Task: estimate the ML-r2SCAN+rVV10 result for orthorhombic ordered HfSe1.5S0.5 in Pmn2_1.
Answer: distance to the next conduction band 0.00 eV

Q: What does ML-DFT-r2SCAN give for monoclinic RbCaF4 in C2/c?
A: The cohesive energy is 4.15 eV/atom.

Task: estimate the ML-r2SCAN+rVV10 result for monoclinic C22H14Br2F4N6O2Zn in C2.
Answer: distance to the next valence band 0.018 eV

Q: What does ML-DFT-r2SCAN give for Li2Mg3H8 in C2/m?
A: The volume is 10.01 Å³/atom.

Task: estimate the ML-DFT-r2SCAN result for monoclinic AgLa2OsO6 in P2_1/c.
Answer: largest spin moment within a sphere 1.36 μB

Task: estimate the ML-DFT-r2SCAN result for monoclinic ScSn in P2/m.
Answer: cohesive energy with spin-orbit coupling 4.18 eV/atom

Task: estimate the ML-r2SCAN+rVV10 shifted to the HSE06 gap result for C17Ca14ClNO2 in P-1.
Answer: refractive index at 589 nm 2.54

Task: estimate the ML-DFT-r2SCAN result for Ca2RhAu8 in P4/mmm.
Answer: universal anisotropy index 0.66